Machine-learning estimates, not calculations

- Cmcm YBO3(100) on F-43m ScPtSb(110): ML-predicted r2SCAN+rVV10 work of interfacial separation 1.65 J/m²
- SrMoO4(112) [I41/a] on ZnAs(100) [Pbca]: ML-predicted r2SCAN+rVV10 work of interfacial separation 0.53 J/m²
- AlNbO4(001) [C2/m] on ScAl3N4(010) [Cm] [wurtzite (11-20)]: ML-predicted r2SCAN+rVV10 work of interfacial separation 1.29 J/m²
- Rh2P(111) [Fm-3m] on Ti2GaN(0001) [P63/mmc]: ML-predicted r2SCAN+rVV10 work of interfacial separation 4.58 J/m²
- Au(110) [Fm-3m] on Zr3GeO8(101) [I-42m]: ML-predicted r2SCAN+rVV10 (remark: this method failed a lab check: work of separation) work of interfacial separation 1.02 J/m²
- TaO2(110) [P42/mnm] on OsP2(010) [Pnnm]: ML-predicted r2SCAN+rVV10 (remark: this method failed a lab check: work of separation) work of interfacial separation 1.9 J/m²
- Pnma Ni3B(010) on P63/mmc Ti(0001): ML-predicted r2SCAN+rVV10 work of interfacial separation 5.81 J/m²
- Fm-3m ThSe(100) on Pna21 BiInO3(010): ML-predicted r2SCAN+rVV10 (remark: this method failed a lab check: work of separation) work of interfacial separation 2.94 J/m²
- ThRh3(100) [Pm-3m] on KCl(100) [Fm-3m]: ML-predicted r2SCAN+rVV10 (remark: this method failed a lab check: work of separation) work of interfacial separation 0.53 J/m²
- film of Li(110) on B-terminated ReB2(0001) (rhenium diboride type): ML-predicted r2SCAN+rVV10 (remark: this method has passed no lab check, and failed one on pairs that react) work of separation (WoS) 2.76 J/m²
- MoB2(10-14) [R-3m] on PbTe(111) [Fm-3m]: ML-predicted r2SCAN+rVV10 (remark: this method failed a lab check: work of separation) work of interfacial separation 1.19 J/m²
- YPd3(100) [Pm-3m] on NaF(100) [Fm-3m]: ML-predicted r2SCAN+rVV10 (remark: this method failed a lab check: work of separation) work of interfacial separation 0.62 J/m²
- I4/mcm W2B(001) on Fm-3m Rb2Se(110): ML-predicted r2SCAN+rVV10 (remark: this method failed a lab check: work of separation) work of interfacial separation 1.24 J/m²
- ScNi2(100) [Fd-3m] on Nb3S4(11-20) [P63/m]: ML-predicted r2SCAN+rVV10 work of interfacial separation 1.95 J/m²
- P-3m1 TiSe2(0001) on Pnma Fe3C(010): ML-predicted r2SCAN+rVV10 work of interfacial separation 1.81 J/m²
- AuZn(110) [Pm-3m] on Li2O(111) [Fm-3m]: ML-predicted r2SCAN+rVV10 (remark: this method failed a lab check: work of separation) work of interfacial separation 0.8 J/m²